Machine-learning estimates, not calculations

Q: What does surrogate r2SCAN+rVV10 give for hexagonal LaZn5(0001) with a cubic ScB12(111) overlayer?
A: The work of separation is 4.42 J/m².

Q: What does surrogate r2SCAN+rVV10 give for Fm-3m TiN(100) on Im-3m Na(100)?
A: The work of separation is 0.56 J/m².

Task: estimate the surrogate r2SCAN+rVV10 result for rhombohedral AgScO2(0001) with a tetragonal Zr3Te(101) overlayer (remark: this method failed a lab check: work of separation).
Answer: work of separation 3.18 J/m²

Task: estimate the surrogate r2SCAN+rVV10 result for hexagonal LiO(0001) with a cubic Ba3SnO(100) overlayer (remark: this method failed a lab check: work of separation).
Answer: work of separation 1.57 J/m²

Q: What does surrogate r2SCAN+rVV10 give for CaCu5-type ThIr5(0001) with a hexagonal Hf3Al3C5(0001) overlayer?
A: The work of separation is 4.28 J/m².

Task: estimate the surrogate r2SCAN+rVV10 result for HfO2(010) [Pbca] with a hexagonal Dy(10-10) overlayer (remark: this method failed a lab check: work of separation).
Answer: work of separation 2.42 J/m²

Q: What does surrogate r2SCAN+rVV10 give for cubic CaS(100) with a cubic Laves phase YNi2(100) overlayer (remark: this method failed a lab check: work of separation)?
A: The work of separation is 1.09 J/m².

Q: What does surrogate r2SCAN+rVV10 give for cubic Laves phase YPt2(110) with an orthorhombic BaPd(010) overlayer?
A: The work of separation is 1.94 J/m².

Q: What does surrogate r2SCAN+rVV10 give for β-TeO3(01-12) with a rhombohedral AlF3(01-12) overlayer?
A: The work of separation is 2.46 J/m².

Task: estimate the surrogate r2SCAN+rVV10 result for cubic CoSi(110) with a TiSi2(021) [Cmcm] overlayer.
Answer: work of separation 2.72 J/m²

Q: What does surrogate r2SCAN+rVV10 give for Pb(001) bonded to La2SiO5(100) (remark: this method failed a lab check: a work of adhesion's change between two substrates)?
A: The work of separation is 0.57 J/m².

Task: estimate the surrogate r2SCAN+rVV10 result for orthorhombic CaTiO3(001) with a monoclinic Lu2WO6(101) overlayer.
Answer: work of separation 1.81 J/m²